Estimated by a model fitted to DFT

crystal  system  method  remark  +5/+3 level, VBM-referenced [eV]
polar orthorhombic HfO2  substitutional In on the Hf site in the first coordination shell of Te at a site normally held by O  ML-HSE06  shallow levels aren't counted  0.96